Learned estimates of DFT results for possibly hypothetical materials

Task: estimate the ML-r²SCAN result for CaTaAsO6 [P-1].
Answer: hole effective mass 7 m0

Q: What does ML-HSE give for monoclinic BaIr<sub>2</sub>Si<sub>9</sub> [C2/c, No. 15]?
A: The estimated band gap is 0.3 eV.

Q: What does ML-r²SCAN give for the orthorhombic CaPdSn<sub>2</sub> (100) surface [Cmcm, No. 63]?
A: The E<sub>vac</sub> − E<sub>F</sub> is 4.0 eV.

Q: What does ML-r²SCAN give for rhombohedral CsZr<sub>4</sub>AgAs<sub>6</sub>O<sub>24</sub> [R-3c, No. 167]?
A: The estimated band gap is 4.3 eV.

Q: What does an ML model of the study of a defect (r2SCAN+rVV10, against HSE06's band edges) give for a vanadium dopant on an indium site in rhombohedral ZnInAsSe [R3m, No. 160] (remark: further charges may be stable)?
A: The defect formation energy for a midgap Fermi level, minimized over the allowed atomic chemical potentials is 1.1 eV.

Task: estimate the ML-HSE06+SOC result for the In<sub>0.375</sub>Al<sub>0.4375</sub>Ga<sub>0.1875</sub>As/AlAs<sub>1−x</sub>Sb<sub>x</sub> (x = 0.0625) heterojunction on InP(001) (remark: this method failed a lab check).
Answer: VBO (first layer relative to the second layer) 0.1 eV

Q: What does ML-r²SCAN give for amorphous Si–Y–Al–Ta–O (11.7 at.% Si, 11 at.% Y, 7.5 at.% Al, 5.3 at.% Ta and 64.5 at.% O) (remark: a learned potential made the glass)?
A: The formation energy is -3.2 eV/atom.

Task: estimate the ML-r²SCAN result for Si in dilute solid solution in hexagonal platinum [P6<sub>3</sub>/mmc, No. 194].
Answer: ΔH<sub>sol</sub> (elemental solute reference) -1.5 eV

Task: estimate the ML-r2SCAN with HSE06 band edges result for H<sub>i</sub> in half-Heusler HoPdBi (in the growth that favours it most) (remark: further charges may be stable).
Answer: defect formation energy E^f for a mid-gap Fermi level 1.5 eV

Q: What does ML-r2SCAN+rVV10 with HSE06 band edges give for As(01-12)/ZrS<sub>3</sub> monolayer (remark: this method failed a lab check)?
A: The n-type Schottky barrier height is 0.2 eV.

Q: What does ML-r2SCAN+rVV10 give for Tc in dilute solid solution in rhombohedral bismuth [R-3m, No. 166]?
A: The ΔH<sub>sol</sub> (elemental solute reference) is 2.6 eV.

Task: estimate the ML-r2SCAN with HSE06 band edges result for O vacancy in LaLuO3 [Pnma] (remark: further charges may be stable).
Answer: trap level E<sub>t</sub> − E<sub>v</sub> (1+/0) 4.1 eV

Task: estimate the ML-r2SCAN+rVV10 with HSE06 band edges result for Sr<sub>2</sub>Ta<sub>2</sub>O<sub>7</sub>(010) (Cmcm)/LaRhO<sub>3</sub>(100) (Pnma).
Answer: VBO (film relative to the substrate) -2.5 eV

Q: What does ML-r²SCAN give for hexagonal SrAlLa [P-6m2, No. 187]?
A: The bulk resistivity at room temperature is 114 uOhm cm.

Task: estimate the ML-r2SCAN+rVV10 result for Ag2AuSbTe4 [P2/m].
Answer: incompressibility 64 GPa

Task: estimate the ML-r²SCAN result for the orthorhombic ZrTiOs (101) surface [Imma, No. 74].
Answer: E<sub>vac</sub> − E<sub>F</sub> 3.0 eV

Task: estimate the ML-HSE result for the orthorhombic gallium(III) selenide (010) surface [Cmc2<sub>1</sub>, No. 36] (from the bulk band edges).
Answer: IP 6.1 eV

Task: estimate the ML-r²SCAN result for La10Ce3Gd3O24 [P1].
Answer: shear modulus of elasticity 42 GPa

Q: What does ML-r²SCAN give for the crystalline BeTc/amorphous Al<sub>2</sub>O<sub>3</sub> interface (remark: a learned potential made the glass)?
A: The ideal work of separation with unrelaxed surfaces is 2.3 J/m^2.

Task: estimate the ML-r²SCAN result for the Mg<sub>3</sub>Fe/amorphous Al<sub>2</sub>O<sub>3</sub> interface, with 2 O/nm² at the interface (remark: a learned potential made the glass).
Answer: ideal work of separation with unrelaxed surfaces 2.1 J/m^2

Task: estimate the ML-r²SCAN result for hexagonal SrPd<sub>3</sub>Pt<sub>2</sub> [P6/mmm, No. 191].
Answer: bare plasma frequency ω<sub>pl</sub> 4.7 eV

Q: What does ML-HSE06+SOC give for In0.5625Al0.25Ga0.1875As/In0.625Al0.375P on GaSb(110) (remark: this method failed a lab check)?
A: The CBO (second layer relative to the first layer) is 0.4 eV.

Q: What does ML-r²SCAN give for Cu in dilute solid solution in hexagonal silver [P6<sub>3</sub>/mmc, No. 194]?
A: The ΔH<sub>sol</sub> (elemental solute reference) is 0.4 eV.

Task: estimate the ML-r²SCAN result for tetragonal NbPt<sub>2</sub>Zn [I4/mmm, No. 139].
Answer: bare plasma frequency ω<sub>pl</sub> 3.9 eV